Properties predicted by machine learning for known or invented materials (not first-principles results).

ML-DFT (r2SCAN) run on monoclinic CaFeTiO4F (C2/c), calculated at 300 K finished: lattice contribution to the thermal conductivity with 100 nm grains = 2.76 W/mK
ML-r2SCAN+U run on orthorhombic CsVOF3 (Pbam), calculated at 300 K finished: lattice contribution to the thermal conductivity with 100 nm grains = 0.96 W/mK
ML-DFT (r2SCAN) run on monoclinic Mn2As2O7 (C2), calculated at 300 K finished: lattice contribution to the thermal conductivity with 100 nm grains = 1.46 W/mK
ML-DFT (r2SCAN) run on tetragonal Ba5B4WO14 (P4/mnc), calculated at 300 K finished: lattice contribution to the thermal conductivity with 100 nm grains = 0.96 W/mK
ML-DFT (r2SCAN) run on monoclinic Sr8ZrSi2O14 (C2), calculated at 300 K finished: lattice contribution to the thermal conductivity with 100 nm grains = 1.00 W/mK
ML-r2SCAN+U run on orthorhombic NaU3O8 (Amm2), calculated at 300 K finished: lattice contribution to the thermal conductivity with 100 nm grains = 3.59 W/mK
ML-DFT (r2SCAN) run on orthorhombic SrY2SnO6 (Amm2), calculated at 300 K finished: lattice contribution to the thermal conductivity with 100 nm grains = 3.10 W/mK
ML-DFT (r2SCAN) run on tetragonal Rb2Cu2CeS4 (P4_2/mcm), calculated at 300 K finished: lattice contribution to the thermal conductivity with 100 nm grains = 1.34 W/mK
ML-DFT (r2SCAN) run on hexagonal KInO2 (P6_3/mmc), calculated at 300 K finished: lattice contribution to the thermal conductivity with 100 nm grains = 6.3 W/mK
ML-DFT (r2SCAN) run on rhombohedral CuSc7O12 (R3), calculated at 300 K finished: lattice contribution to the thermal conductivity with 100 nm grains = 5.0 W/mK
ML-DFT (r2SCAN) run on Tb3AuSiSe7 (P63), at 300 K finished: lattice contribution to the thermal conductivity with 100 nm grains = 0.84 W/mK
ML-DFT (r2SCAN) run on tetragonal AgAl3Sb2Se2 (P-4m2), calculated at 300 K finished: lattice contribution to the thermal conductivity with 100 nm grains = 1.85 W/mK
ML-DFT (r2SCAN) run on rhombohedral CdAlSbS (R3m), calculated at 300 K finished: lattice contribution to the thermal conductivity with 100 nm grains = 4.8 W/mK
ML-DFT (r2SCAN) run on SiAg2PoGeTeSe12 (P1), at 300 K finished: lattice contribution to the thermal conductivity with 100 nm grains = 0.353 W/mK
ML-r2SCAN+U run on cubic YCu3Mg4O12 (Im-3), calculated at 300 K finished: lattice contribution to the thermal conductivity with 100 nm grains = 4.9 W/mK
ML-r2SCAN+U run on Sr3SiC2O4 (Pnma), at 300 K finished: lattice contribution to the thermal conductivity with 100 nm grains = 1.46 W/mK